Ba₈RhP₃Br₄ (R3̄m)
functional: ML-HSE
predicted band gap: 2.05 eV